# A fitted model's guesses for possibly hypothetical materials (not calculations)

TaAl4Ru3W3C2 (Amm2) | ML-r²SCAN | spontaneous magnetization: 0.023 T
Ni₂₄CuZnMn₆ (Cmmm, No. 65) | ML-r²SCAN | spontaneous magnetization: 1.229 T
Mg₁₄FeTi (P4/mmm, No. 123) | ML-r²SCAN | spontaneous magnetization: 0.044 T
Ti₅CuSe₈ (F-43m, No. 216) | ML-r²SCAN | spontaneous magnetization: 0.152 T